Surrogate-model predictions

{"compound": "cubic BaSnO3 (100) deposited on tetragonal MgSiAs2 (001)", "method": "ML-predicted r2SCAN+rVV10", "work of interfacial separation [J/m²]": 1.74}
{"compound": "Pm-3m SmRh(110) on Pm-3m Sc3InN(110)", "method": "ML-predicted r2SCAN+rVV10", "work of interfacial separation [J/m²]": 2.55}
{"compound": "cubic Co2FeSi (110) deposited on tetragonal YSi2 (103)", "method": "ML-predicted r2SCAN+rVV10", "work of interfacial separation [J/m²]": 2.91}
{"compound": "hexagonal Cr2AlC (10-10) deposited on cubic AgBr (110)", "method": "ML-predicted r2SCAN+rVV10", "remark": "this method failed a lab check: work of separation", "work of interfacial separation [J/m²]": 0.94}
{"compound": "Os (0001) deposited on B-ended W2B (001)", "method": "ML-predicted r2SCAN+rVV10", "remark": "this method has passed no lab check, and failed one on pairs that react", "work of separation (WoS) [J/m²]": 4.92}
{"compound": "tetragonal Sn (100) deposited on orthorhombic Ca3SiO (110)", "method": "ML-predicted r2SCAN+rVV10", "remark": "this method failed a lab check: work of separation", "work of interfacial separation [J/m²]": 1.19}
{"compound": "Ni (111) deposited on CaF2 (110)", "method": "ML-predicted r2SCAN+rVV10", "remark": "this method failed a lab check: a work of adhesion's change between two substrates", "work of separation (WoS) [J/m²]": 0.59}
{"compound": "Pnma SrZnO2(001) on I4/mmm Bi2O2Se(112)", "method": "ML-predicted r2SCAN+rVV10", "work of interfacial separation [J/m²]": 0.88}
{"compound": "trigonal BaMg2Bi2 (10-11) deposited on tetragonal PtS (110)", "method": "ML-predicted r2SCAN+rVV10", "work of interfacial separation [J/m²]": 1.36}
{"compound": "P63/mmc CuScO2(10-10) on Fm-3m NaF(100)", "method": "ML-predicted r2SCAN+rVV10", "work of interfacial separation [J/m²]": 0.6}
{"compound": "cubic Cr (100) deposited on orthorhombic Nb3B4 (001)", "method": "ML-predicted r2SCAN+rVV10", "work of interfacial separation [J/m²]": 3.73}
{"compound": "orthorhombic YSi (010) deposited on rhombohedral RbLaO2 (0001)", "method": "ML-predicted r2SCAN+rVV10", "remark": "this method failed a lab check: work of separation", "work of interfacial separation [J/m²]": 0.23}